Machine-learning estimates, not calculations

Calculations on a NbC(100) [Fm-3m]/Sn(110) [I4_1/amd] junction with ML-r²SCAN+rVV10 yield an interfacial work of separation of 1.21 J/m^2. Calculations on the Ti(0001)–V-terminated SrVO3(001) interface with ML-r²SCAN+rVV10 (remark: this method has passed no lab check, and failed one on pairs that react) yield an interfacial work of separation of 3.99 J/m^2. Calculations on a NdHg(110) [Pm-3m]/ZrSe2(0001) [P-3m1] junction with ML-r²SCAN+rVV10 (remark: this method failed a lab check: work of separation) yield an interfacial work of separation of 1.23 J/m^2. With ML-r²SCAN+rVV10, we obtain for P4/mmm TiAlN2(001) [rock salt (100)] on Fm-3m Co2FeSi(100) an interfacial work of separation of 4.67 J/m^2. Calculations on a Bi2Ru2O7(111) [Fd-3m]/PdCoO2(0001) [R-3m] junction with ML-r²SCAN+rVV10 yield an interfacial work of separation of 3.06 J/m^2. Calculations on a TiAl3(101) [I4/mmm]/LuMg(100) [Pm-3m] junction with ML-r²SCAN+rVV10 yield an interfacial work of separation of 3 J/m^2. With ML-r²SCAN+rVV10, we obtain for Fd-3m LiGa(110) on Fm-3m LaS(100) an interfacial work of separation of 1.15 J/m^2. With ML-r²SCAN+rVV10, we obtain for a Ti3Ge(110) [I-4]/LuIr2(110) [Fd-3m] junction an interfacial work of separation of 4.41 J/m^2. With ML-r²SCAN+rVV10, we obtain for an YPt2(110) [Fd-3m]/Bi2Sn2O7(110) [Fd-3m] junction (remark: this method failed a lab check: work of separation) an interfacial work of separation of 2.12 J/m^2. Calculations on P4/nmm PaAs2(001) on Fm-3m KI(110) with ML-r²SCAN+rVV10 (remark: this method failed a lab check: work of separation) yield an interfacial work of separation of 0.3 J/m^2. With ML-r²SCAN+rVV10, we obtain for a LaRh(001) [Cmcm]/CaTiO3(010) [Pnma] junction (remark: this method failed a lab check: work of separation) an interfacial work of separation of 1.84 J/m^2. With ML-r²SCAN+rVV10, we obtain for a CdSe(111)A [F-43m]/GaSb(111)A [F-43m] junction an interfacial work of separation of 0.94 J/m^2.